Estimates for ideal, clean interfaces

Within ML-r2SCAN+rVV10, tetragonal BiOCl(001) deposited on orthorhombic antiperovskite Ba3GeO(010) is found to have an ideal work of separation of 0.7 J/m².
cubic MgSe(100) deposited on orthorhombic InSbS3(001) was studied in ML-r2SCAN+rVV10, where its ideal work of separation equals 0.3 J/m².
rhombohedral NiS(11-20) deposited on rhombohedral RbNdSe2(0001) was studied in ML-r2SCAN+rVV10 (remark: this method failed a lab check: work of separation), where its ideal work of separation equals 0.4 J/m².
Within ML-r2SCAN+rVV10, the Si-terminated Mo3Si(110) (A15 type)/Li(110) interface (remark: this method has passed no lab check, and failed one on pairs that react) is found to have an ideal work of separation of 2.2 J/m².